Machine-learning estimates, not calculations

[ML-r2SCAN+rVV10] Zr3AlN (010)/Rb2PtCl6 (111) stack (remark: this method failed a lab check: work of separation): work of separation W_sep = 2.04 J/m^2
[ML-r2SCAN+rVV10] Im-3m Na(100) on R-3m Ba2NF(0001) (remark: this method failed a lab check: work of separation): work of separation W_sep = 0.42 J/m^2
[ML-r2SCAN+rVV10] Cu3TaS4 (110)/GaSb (110) stack: work of separation W_sep = 0.65 J/m^2
[ML-r2SCAN+rVV10] Ni (110)/orthorhombic BiVO4 (010) stack (remark: this method failed a lab check: work of separation): work of separation W_sep = 1.59 J/m^2